hexagonal TiScB4 in P6/mmm by ML-r2SCAN+rVV10 -> K0 232 GPa
trigonal WPdCaO6 in P312 by ML-r2SCAN -> conduction-band effective mass 3.4 mₑ
monoclinic Pt5Se4(001)/cubic ZnS(100) interface by ML-r2SCAN+rVV10 (remark: this method failed a lab check) -> work of separation (WoS) 0.82 J m⁻²
InAs/Al0.875Ga0.125As0.1875Sb0.8125 heterojunction (substrate: InP0.75Sb0.25(001)) by ML-HSE06 with spin–orbit coupling (remark: this method failed a lab check) -> electron barrier from InAs into Al0.875Ga0.125As0.1875Sb0.8125 1.30 eV
tetragonal Nb6MnTa9Mg2(103) surface in I4/mmm by ML-r2SCAN -> surface energy per unit area 2.21 J m⁻²
monoclinic dibarium trisilicate (Ba2Si3O8) in P2_1/c by ML-r2SCAN0 (remark: without LO-TO splitting) -> ω_max(Γ) 1174 cm-1
LuRh3B2 in P6/mmm, (20-21) surface by ML-r2SCAN -> WF 4.24 eV
B1 LiF(100) on top of trigonal ZrSe2(0001) by ML-r2SCAN+rVV10 with HSE06 band edges -> hole barrier from LiF into ZrSe2 -3.47 eV
rhombohedral CsSbO3 in R-3 by ML-r2SCANh (remark: without LO-TO splitting) -> ω_max(Γ) 688 cm-1
Ta2AlC/c-BN(110) interface by ML-r2SCAN -> energy per unit interface area 3.00 J m⁻²
monoclinic MgNa2SiO4 in Pc by ML-r2SCAN, quasi-harmonic to first order -> mean linear thermal expansion coefficient at 300 K from r2SCAN 9.9 10⁻⁶/K
triclinic Hf7BeO15 in P-1 by ML-DD-r2SCANH with spin-orbit coupling -> predicted E_gap 6.75 eV
trigonal Ti3CuLa5O15 in P3c1 by ML-r2SCAN+U -> effective mass (holes) 5.1 mₑ
Hf2S3 in C2/m, (10-1) surface by ML-RPBE -> energy of hydrogen adsorption with the revised Perdew–Burke–Ernzerhof (RPBE) functional 0.21 eV
orthorhombic Co2Sr3O6 in Cmce, Co_Sr–Sr_Co double antisite, charge: 0 by ML-r2SCAN+U -> energy required to interchange two atoms on nearby lattice sites 3.58 eV
AlAs0.875P0.125/Zn0.4375Cd0.5625S on Al0.1875Ga0.8125As(001) by ML-HSE06 with spin–orbit coupling (remark: this method failed a lab check) -> hole barrier from AlAs0.875P0.125 into Zn0.4375Cd0.5625S 1.04 eV
Ni3FeS4 in P-43m, (210) surface by ML-r2SCAN -> WF 5.39 eV
P42/m PdS(110) on F-43m NbFeSb(110) by ML-r2SCAN+rVV10 with HSE06 band edges -> hole barrier from PdS into NbFeSb -0.32 eV
tetragonal barium triselenide (BaSe3) in P-42_1m, I_Se by ML-r2SCAN+rVV10 with HSE06 band edges (remark: further charges may be stable) -> (+/0) level relative to the valence band maximum 0.97 eV
monoclinic yttrium orthoniobate (YNbO4) in P2/c, V_Nb, growth conditions most conducive to defect formation by ML-r2SCAN with HSE06 band edges (remark: further charges may be stable) -> formation energy with the Fermi level at midgap 4.72 eV
RbSr3Pt8 in R3m by ML-r2SCAN -> ωp 4.09 eV
crystalline TaZrC2 on amorphous Al2O3 with 4.5 O/nm² between them by ML-r2SCAN (remark: a learned potential made the glass) -> work of separation W_sep without relaxation 2.50 J m⁻²
PtGe3As2 in P4/mmm by ML-r2SCAN (remark: without LO-TO splitting) -> ω_max(Γ) 241 cm-1
HfRu on amorphous ZrO2 by ML-r2SCAN (remark: a learned potential made the glass; this method failed a lab check) -> WF_eff 3.84 eV